Formula & Space group & Method & Remark & Predicted band gap [eV] \\
\hline
IrSbSe$_4$ & P$\bar{1}$ & ML-HSE06 & - & 0.84 \\
YGa4Te2S4 & F222 & ML-HSE06 & - & 1.18 \\
BiFI$_2$O$_2$Sr$_2$ & P4/nmm & ML-HSE06 & - & 2.95 \\
Ba$_2$Cl$_{10}$Fe$_2$NiSe & C2/c & ML-HSE06 & - & 2.61 \\
Al$_3$Bi$_9$Se$_{20}$Zn$_2$ & Cmc2$_1$ & ML-HSE06 & - & 1.65 \\
Cu$_8$Hf$_2$O$_{14}$S$_3$ & Pmc2$_1$ & an ML model of an optimally tuned hybrid with spin-orbit coupling & - & 2.92 \\
Ag$_3$FO$_4$Se & P$\bar{4}$3m & ML-HSE06 & - & 1.97 \\
Cs$_2$LaS$_4$Sm & P2/m & ML-HSE06 & 4f levels left out & 3.05 \\
Ag$_8$Al$_7$RbTe$_{16}$ & I$\bar{4}$ & ML-HSEsol & - & 1.49 \\
BiLaLi$_2$Se$_4$ & P2/m & ML-HSE06 & - & 2.10 \\
BaF$_{16}$HPRh$_2$ & C2/m & ML-HSE06 & - & 3.01 \\
Mo$_3$O$_6$Se$_2$W & P$\bar{6}$m2 & ML-HSE06+D3 & - & 0.65 \\
Fe$_4$O$_{11}$P$_2$ & P$\bar{1}$ & ML-GW (G0W0 from r2SCAN) & - & 2.92 \\
AmCr$_2$NaO$_8$ & I$\bar{4}$m2 & ML-HSE06 & - & 2.51 \\
Au$_2$BaK$_6$O$_{14}$Se$_4$Tl$_2$ & P$\bar{1}$ & ML-G0W0 with spin-orbit coupling & - & 4.51 \\
Mg$_3$O$_3$Rb$_2$Si & I4/mmm & ML-HSE06 & - & 0.00 \\
Ca$_6$Cd$_9$S$_{13}$Se$_2$ & P2$_1$ & ML-HSE06 with spin-orbit coupling & - & 2.65 \\
CaPPtTeZn & Pnma & ML-HSE06+D3 & - & 0.00 \\
Ba$_3$NbOP$_3$ & Pnma & ML-HSE06 & - & 1.78 \\
La$_2$S$_6$W & P4$_2$/mnm & ML-DD-r2SCANH with spin-orbit coupling & - & 1.13 \\
Ba$_6$Ge$_2$MgNiO$_{18}$Ra$_2$ & P$\bar{3}$m1 & ML-HSE06 & - & 2.53 \\
K$_2$SSe$_2$V & P$\bar{1}$ & ML-HSE06 & - & 2.02 \\
CuAuSeS3 & P21/m & ML-HSE06 & - & 0.89 \\
Fr3KAg2Sb2 & Pm & ML-HSE06 & - & 1.48 \\
Mn$_2$Pd$_5$V & Pbam & ML-HSE06 & - & 0.00 \\
Hf$_2$NO$_5$P & P$\bar{1}$ & ML-HSE06 & - & 4.94 \\
As$_2$Ba$_2$Ca$_2$O & C2 & ML-HSE06 & - & 1.60 \\
Cl$_3$CsHLi & Cmcm & ML-HSE06 & - & 6.64 \\
Ag2PbRuI8 & P2/m & ML-HSE06 & - & 0.24 \\
HO$_2$Sc & Pnma & ML-DD-RSH-CAM with spin-orbit coupling & - & 8.34 \\
AlAsH & P-3m1 & ML-HSE06 & - & 1.99 \\
BaCuPtSn & P6$_3$mc & ML-HSE06 & - & 0.00 \\